{"formula": "LiO(0001) with a NdTe(100) overlayer", "xc": "ML-r2SCAN+rVV10 with HSE06 band edges", "remark": "this method failed a lab check; 4f levels left out", "n-type SBH [eV]": 2.5}
{"formula": "amorphous Fe84La16 oxynitride with 32% N", "xc": "ML-r2SCAN+rVV10", "remark": "a learned potential made the glass", "ΔE_form [eV per atom]": -1.6}
{"formula": "B₃CDy₁₂Pb₄", "sg": "Im3̄m", "case": "(310) surface", "xc": "ML-RPBE", "ΔE_N (RPBE) [eV]": -2.4}
{"formula": "Ga₈Ni₄Pd₃", "sg": "P4̄m2", "case": "(113) surface", "xc": "ML-r2SCAN+rVV10", "E_vac − EF [eV]": 4.7}